Within ML-r2SCAN+rVV10 with HSE06 band edges, Fm-3m CaF2(110) on R-3m AgScO2(01-12) is found to have a valence band offset ΔEv (positive if lower in AgScO2) of -4.04 eV.